Machine-learning estimates, not calculations

We ran ML-estimated r2SCAN+rVV10 on the TaP (001) (I4₁md)/MgCu₂ (100) (Fd-3m) interface and found that its interfacial work of separation is 3.7 J/m2.

We ran ML-estimated r2SCAN+rVV10 on the TaGe₂ (10-11) (P6₂22)/Ca₃BN₃ (110) (P4/mmm) interface (remark: this method failed a lab check: work of separation) and found that its interfacial work of separation is 1.7 J/m2.

We ran ML-estimated r2SCAN+rVV10 on the NbP (001) (I4₁md)/ZrIr₃ (100) (Pm-3m) interface and found that its interfacial work of separation is 5.5 J/m2.

We ran ML-estimated r2SCAN+rVV10 on the HfO₂ (100) (P4₂/nmc)/GaN (11-20) (P6₃mc) interface and found that its interfacial work of separation is 1.6 J/m2.

When the ZrSi₂ (001) (Cmcm)/PbF₂ (111) (Fm-3m) interface is calculated with ML-estimated r2SCAN+rVV10 (remark: this method failed a lab check: work of separation), the interfacial work of separation is 1.2 J/m2.

When the FeCo (110) (Pm-3m)/Na₂S (111) (Fm-3m) interface is calculated with ML-estimated r2SCAN+rVV10 (remark: this method failed a lab check: work of separation), the interfacial work of separation is 0.5 J/m2.

When the Nb₂O₅ (100) (C2/c)/WSe₂ (0001) (P6₃/mmc) interface is calculated with ML-estimated r2SCAN+rVV10, the interfacial work of separation is 0.4 J/m2.

When the Al (111) (Fm-3m)/Pd₄Se (110) (P-42₁c) interface is calculated with ML-estimated r2SCAN+rVV10, the interfacial work of separation is 4.3 J/m2.

When the V₂AlC (0001) (P6₃/mmc)/TiTe₂ (0001) (P-3m1) interface is calculated with ML-estimated r2SCAN+rVV10, the interfacial work of separation is 2.1 J/m2.

We ran ML-estimated r2SCAN+rVV10 on I4/mmm TiAl3(101) on Pm-3n V3Sb(100) and found that its interfacial work of separation is 3.8 J/m2.

When the MgCu₂ (100) (Fd-3m)/NbSe₂ (0001) (P6₃/mmc) interface is calculated with ML-estimated r2SCAN+rVV10, the interfacial work of separation is 1.5 J/m2.

When Pm-3n V3Ge(110) on P6/mmm YCu5(11-21) is calculated with ML-estimated r2SCAN+rVV10, the interfacial work of separation is 3.6 J/m2.

We ran ML-estimated r2SCAN+rVV10 on the ZrW₂ (111) (Fd-3m)/ScPtSb (100) (F-43m) interface (remark: this method failed a lab check: work of separation) and found that its interfacial work of separation is 3.4 J/m2.

When the SrBi₂Ta₂O₉ (100) (Cmc2₁)/SrWO₄ (001) (I4₁/a) interface is calculated with ML-estimated r2SCAN+rVV10, the interfacial work of separation is 1.2 J/m2.

When Pnma PtSi(011) on Pnma ZrGe(001) is calculated with ML-estimated r2SCAN+rVV10, the interfacial work of separation is 2.1 J/m2.

When Pmmn RuB2(100) on P-3m1 SrMg2Sb2(0001) is calculated with ML-estimated r2SCAN+rVV10 (remark: this method failed a lab check: work of separation), the interfacial work of separation is 1.7 J/m2.

We ran ML-estimated r2SCAN+rVV10 on the Sr (0001) (P6₃/mmc)/InAs (110) (F-43m) interface (remark: this method failed a lab check: work of separation) and found that its interfacial work of separation is 1.5 J/m2.

We ran ML-estimated r2SCAN+rVV10 on the Na₂O (110) (Fm-3m)/MoS₂ (0001) (P6₃/mmc) interface and found that its interfacial work of separation is 0.4 J/m2.

We ran ML-estimated r2SCAN+rVV10 on the ZrB₂ (10-11) (P6/mmm)/SrMg₂N₂ (0001) (P-3m1) interface (remark: this method failed a lab check: work of separation) and found that its interfacial work of separation is 1.4 J/m2.

We ran ML-estimated r2SCAN+rVV10 on the NiSb₂ (010) (Pnnm)/K₃AuO (110) (Pm-3m) interface (remark: this method failed a lab check: work of separation) and found that its interfacial work of separation is 0.6 J/m2.

When the Cu₃Au (111) (Pm-3m)/TmTl (110) (Pm-3m) interface is calculated with ML-estimated r2SCAN+rVV10, the interfacial work of separation is 2.5 J/m2.

We ran ML-estimated r2SCAN+rVV10 on the Zr (0001) (P6₃/mmc)/Mo₃Ga (110) (Pm-3n) interface and found that its interfacial work of separation is 4.4 J/m2.

We ran ML-estimated r2SCAN+rVV10 on In(101) on SrF2(111) (fluorite structure) (remark: this method failed a lab check: a work of adhesion's change between two substrates) and found that its interfacial work of separation is 0.3 J/m2.

When the LaPd₃ (110) (Pm-3m)/SrAgP (10-10) (P6₃/mmc) interface is calculated with ML-estimated r2SCAN+rVV10 (remark: this method failed a lab check: work of separation), the interfacial work of separation is 1.7 J/m2.